Machine-learning estimates, not calculations

Q: What does estimated r2SCAN+rVV10 give for rhombohedral Ga2O3(01-12) deposited on orthorhombic ZnSiN2(010)?
A: The work of separation is 3.4 J/m².